Output of a DFT surrogate for materials that may not exist

| formula | space group | method | Fermi velocity v<sub>F</sub> (rms) [×10⁵ m/s] |
|---|---|---|---|
| Hf3Nb3NiSbC6 | Immm | ML-DFT (r2SCAN) | 3.63 |